{"formula": "Cd7P10 (311) surface", "sg": "Fdd2, orthorhombic", "case": "from the bulk band edges", "xc": "ML-HSE06", "VBM depth below vacuum [eV]": 5.44}
{"formula": "NiCdS4O14 (101) surface", "sg": "P-1, triclinic", "case": "from the bulk band edges", "xc": "ML-r2SCAN", "VBM depth below vacuum [eV]": 8.79}